Estimated by a model fitted to DFT

ML-r2SCAN+rVV10 predicts that the Mo₂N (001) [I4₁/amd]/ZrH₂ (101) [I4/mmm] interface has a work of separation of 2.91 J/m².
ML-r2SCAN+rVV10 predicts that the ScSi (010) [Cmcm]/YAg (110) [Pm3̄m] interface has a work of separation of 1.94 J/m².
ML-r2SCAN+rVV10 gives the CrB (111) [Cmcm]/Ta₂Ni (101) [I4/mcm] interface a work of separation of 5.23 J/m².
ML-r2SCAN+rVV10 gives P63/mmc Zr2InN(0001) on Fm-3m Li2Se(111) (remark: this method failed a lab check: work of separation) a work of separation of 0.8 J/m².
ML-r2SCAN+rVV10 predicts that the Cu₆Sn₅ (100) [C2/c]/TaSe₃ (001) [P2₁/m] interface has a work of separation of 0.82 J/m².
ML-r2SCAN+rVV10 predicts that the CdSe (101̄0) [P6₃mc]/TlInTe₂ (100) [I4/mcm] interface has a work of separation of 0.29 J/m².
ML-r2SCAN+rVV10 predicts that the BaO (100) [Fm3̄m]/ZnTe (100) [F4̄3m] interface has a work of separation of 0.73 J/m².
ML-r2SCAN+rVV10 predicts that the Li (100) [Im3̄m]/Ba₄As₂O (001) [I4/mmm] interface (remark: this method failed a lab check: work of separation) has a work of separation of 0.66 J/m².
ML-r2SCAN+rVV10 predicts that the Ti₃Ge (101) [I4̄]/CdP₂ (110) [Pna2₁] interface (remark: this method failed a lab check: work of separation) has a work of separation of 2.55 J/m².
ML-r2SCAN+rVV10 predicts that I-43d Sc4C3(110) on Fm-3m Cs2SnCl6(110) has a work of separation of 1.6 J/m².
ML-r2SCAN+rVV10 gives the FeRh (110) [Pm3̄m]/PtSn₂ (110) [Fm3̄m] interface a work of separation of 2.6 J/m².
ML-r2SCAN+rVV10 predicts that the ZnWO₄ (110) [P2/c]/PdF₄ (110) [Fdd2] interface has a work of separation of 1.21 J/m².
ML-r2SCAN+rVV10 predicts that the NbSb₂ (101̄) [C2/m]/SrSb₂O₆ (112̄0) [P3̄1m] interface (remark: this method failed a lab check: work of separation) has a work of separation of 0.75 J/m².
ML-r2SCAN+rVV10 predicts that the NbIr₃ (110) [Pm3̄m]/YF₃ (010) [Pnma] interface (remark: this method failed a lab check: work of separation) has a work of separation of 0.72 J/m².
ML-r2SCAN+rVV10 gives the Co₂MnSi (211) [Fm3̄m]/ZrPtGe (001) [Pnma] interface a work of separation of 3.7 J/m².
ML-r2SCAN+rVV10 gives the ZrB₂ (101̄1) [P6/mmm]/NbBO₄ (110) [I4₁/amd] interface (remark: this method failed a lab check: work of separation) a work of separation of 1.76 J/m².
ML-r2SCAN+rVV10 gives P6222 NbGe2(10-10) on Pm-3m YPd3(100) a work of separation of 3.25 J/m².
ML-r2SCAN+rVV10 gives P-3m1 MgBr2(0001) on C2/c Y2SiO5(11-1) a work of separation of 0.29 J/m².
ML-r2SCAN+rVV10 gives Cmcm SrSn(111) on I41md NbAs(101) a work of separation of 1.98 J/m².
ML-r2SCAN+rVV10 gives the Pr (0001) [P6₃/mmc]/SnO₂ (110) [P4₂/mnm] interface (remark: this method failed a lab check: work of separation) a work of separation of 3.3 J/m².
ML-r2SCAN+rVV10 predicts that Mo(110) on BiOCl(001) (matlockite structure) (remark: this method failed a lab check: a work of adhesion's change between two substrates) has a work of separation of 0.77 J/m².
ML-r2SCAN+rVV10 gives Fm-3m TaN(100) on Pm-3m CuAu3(100) a work of separation of 2.3 J/m².
ML-r2SCAN+rVV10 predicts that Sc (0001) on a Pd-terminated PdCoO₂ (0001) substrate (remark: this method has passed no lab check, and failed one on pairs that react) has a work of separation of 5.83 J/m².
ML-r2SCAN+rVV10 gives the BN (110) [F4̄3m]/Cu₂SiS₃ (010) [Cc] interface a work of separation of 1.11 J/m².